Sn2TiO4 (tin titanium oxide) in No. 68
functional: ML-HSE06
predicted bandgap: 1.92 eV

CuGe2O6Sr in No. 15
functional: ML-r2SCAN
predicted bandgap: 1.34 eV